# Machine-learning estimates for known or invented materials

At the ML-r2SCAN with HSE06's shift level, non-crystalline Si₀.₉₂Al₀.₀₈O₀.₉₂N₀.₆₉₄ (remark: a learned potential made the glass; this method failed a lab check) shows a predicted Eg (Tauc) of 5.31 eV.
At the ML-r2SCAN with HSE06's shift level, amorphous Ga83Y17 oxide (remark: a learned potential made the glass; this method failed a lab check) shows a predicted Eg (Tauc) of 3.74 eV.
At the ML-r2SCAN with HSE06's shift level, amorphous Si39Al34Hf27 oxide (remark: a learned potential made the glass; this method failed a lab check) shows a predicted Eg (Tauc) of 6.09 eV.
At the ML-r2SCAN with HSE06's shift level, amorphous Ta83Al9Ti8 oxide (remark: a learned potential made the glass; this method failed a lab check) shows a predicted Eg (Tauc) of 4.58 eV.
According to ML-r2SCAN with HSE06's shift, non-crystalline Si₀.₄₈Al₀.₃₁B₀.₁₂Y₀.₀₉O₁.₃₅₃N₀.₂₅₈ (remark: a learned potential made the glass; this method failed a lab check) has a predicted Eg (Tauc) of 5.64 eV.
At the ML-r2SCAN with HSE06's shift level, amorphous Ni47Si39Ta14 oxynitride with 11% N (remark: a learned potential made the glass; this method failed a lab check) shows a predicted Eg (Tauc) of 4.35 eV.
At the ML-r2SCAN with HSE06's shift level, non-crystalline Zr₀.₄₇Hf₀.₃₉Y₀.₁₄O₀.₇₇₂N₀.₇₇₂ (remark: a learned potential made the glass; this method failed a lab check) shows a predicted Eg (Tauc) of 3.08 eV.
According to ML-r2SCAN with HSE06's shift, non-crystalline Si₀.₇₃Al₀.₂₇O₁.₇₂₉N₀.₀₉₁ (remark: a learned potential made the glass; this method failed a lab check) has a predicted Eg (Tauc) of 6.46 eV.
At the ML-r2SCAN with HSE06's shift level, non-crystalline Ga₁₅Se₁₆B₇Te₆₂ (remark: a learned potential made the glass; this method failed a lab check) shows a predicted Eg (Tauc) of 0.75 eV.
According to ML-r2SCAN with HSE06's shift, non-crystalline Ge₃₀Sb₂₀Se₂₅In₂₅ (remark: a learned potential made the glass; this method failed a lab check) has a predicted Eg (Tauc) of 0.27 eV.
At the ML-r2SCAN with HSE06's shift level, non-crystalline 79Bi₂O₃–21Al₂O₃ (mol%) (remark: a learned potential made the glass; this method failed a lab check) shows a predicted Eg (Tauc) of 3.17 eV.
At the ML-r2SCAN with HSE06's shift level, amorphous Si66Zn19Ti15 oxide (remark: a learned potential made the glass; this method failed a lab check) shows a predicted Eg (Tauc) of 4.65 eV.
According to ML-r2SCAN with HSE06's shift, amorphous Al53Fe47 oxide (remark: a learned potential made the glass; this method failed a lab check) has a predicted Eg (Tauc) of 4.08 eV.
At the ML-r2SCAN with HSE06's shift level, non-crystalline 30Al₂O₃–57.1ZrO₂–12.9Ta₂O₅ (mol%) (remark: a learned potential made the glass; this method failed a lab check) shows a predicted Eg (Tauc) of 5.05 eV.
According to ML-r2SCAN with HSE06's shift, non-crystalline Si₀.₅₆Al₀.₄₄O₁.₅₂₆N₀.₁₇ (remark: a learned potential made the glass; this method failed a lab check) has a predicted Eg (Tauc) of 6.00 eV.
At the ML-r2SCAN with HSE06's shift level, non-crystalline Ge₃₇Sb₃₀S₃₃ (remark: a learned potential made the glass; this method failed a lab check) shows a predicted Eg (Tauc) of 0.43 eV.
At the ML-r2SCAN with HSE06's shift level, amorphous Mo57Hf43 oxide (remark: a learned potential made the glass; this method failed a lab check) shows a predicted Eg (Tauc) of 4.02 eV.
At the ML-r2SCAN with HSE06's shift level, non-crystalline 50.9SnO₂–18.3In₂O₃–16.6TeO₂–14.2WO₃ (mol%) (remark: a learned potential made the glass; this method failed a lab check) shows a predicted Eg (Tauc) of 3.19 eV.
According to ML-r2SCAN with HSE06's shift, amorphous Te81Al19 oxide (remark: a learned potential made the glass; this method failed a lab check) has a predicted Eg (Tauc) of 3.67 eV.
According to ML-r2SCAN with HSE06's shift, amorphous Si68Al18B14 oxide (remark: a learned potential made the glass; this method failed a lab check) has a predicted Eg (Tauc) of 7.24 eV.
According to ML-r2SCAN with HSE06's shift, non-crystalline Ge₁₃As₁₅Te₄₇Se₂₅ (remark: a learned potential made the glass; this method failed a lab check) has a predicted Eg (Tauc) of 0.89 eV.
According to ML-r2SCAN with HSE06's shift, non-crystalline 58.2HfO₂–21.2La₂O₃–20.6ZrO₂ (mol%) (remark: a learned potential made the glass; this method failed a lab check) has a predicted Eg (Tauc) of 5.35 eV.
According to ML-r2SCAN with HSE06's shift, amorphous Zr53Sr32La15 oxide (remark: a learned potential made the glass; this method failed a lab check) has a predicted Eg (Tauc) of 5.24 eV.
According to ML-r2SCAN with HSE06's shift, non-crystalline 76.6TiO₂–19.8La₂O₃–3.6HfO₂ (mol%) (remark: a learned potential made the glass; this method failed a lab check) has a predicted Eg (Tauc) of 4.33 eV.
According to ML-r2SCAN with HSE06's shift, non-crystalline Al₀.₇₂Y₀.₁₉Nb₀.₀₉O₀.₆₃₆N₀.₆₃₆ (remark: a learned potential made the glass; this method failed a lab check) has a predicted Eg (Tauc) of 3.63 eV.
At the ML-r2SCAN with HSE06's shift level, amorphous Te69Se31 (remark: a learned potential made the glass; this method failed a lab check) shows a predicted Eg (Tauc) of 0.58 eV.
According to ML-r2SCAN with HSE06's shift, amorphous La94Hf6 oxide (remark: a learned potential made the glass; this method failed a lab check) has a predicted Eg (Tauc) of 4.91 eV.
At the ML-r2SCAN with HSE06's shift level, non-crystalline 47.3HfO₂–34.3TiO₂–13Al₂O₃–5.3Sc₂O₃ (mol%) (remark: a learned potential made the glass; this method failed a lab check) shows a predicted Eg (Tauc) of 4.34 eV.
At the ML-r2SCAN with HSE06's shift level, non-crystalline Si₀.₅₆Y₀.₂₉Al₀.₁₅O₀.₅₀₁N₀.₈₅₃ (remark: a learned potential made the glass; this method failed a lab check) shows a predicted Eg (Tauc) of 4.31 eV.
According to ML-r2SCAN with HSE06's shift, amorphous B6Te94 (remark: a learned potential made the glass; this method failed a lab check) has a predicted Eg (Tauc) of 0.54 eV.
At the ML-r2SCAN with HSE06's shift level, amorphous Hf46Ti40Si14 oxide (remark: a learned potential made the glass; this method failed a lab check) shows a predicted Eg (Tauc) of 4.29 eV.
According to ML-r2SCAN with HSE06's shift, non-crystalline Ge₃₅S₅₈Te₇ (remark: a learned potential made the glass; this method failed a lab check) has a predicted Eg (Tauc) of 1.77 eV.